Rough figures, taken from calculations and perturbed at random

Q: What does approximate r2SCAN give for diffusing W interstitials carrying total charge 0 in diamond?
A: The migration energy (in all three dimensions) is 4.26 eV.

Q: What does approximate r2SCAN give for interstitial Ti atoms with charge +2 in rock-salt MgO (unpaired electrons: 2) (remark: In r2SCAN a form with the displaced host atom further from the guest, or the host further rearranged, lies up to 0.2 eV below the lowest compact form)?
A: The migration barrier (in all three dimensions) is 1.02 eV.